compound, space group, functional, result
SrCu2O2 (101) (I4_1/amd)/AlAs (110) (F-43m) heterointerface, -, ML-r²SCAN+rVV10 with HSE06 band edges, valence band offset ΔEv (positive if lower in AlAs) -0.15 eV
TlMg2SbO6, P-1, ML-r²SCAN+rVV10, conduction-band effective mass 0.34 mₑ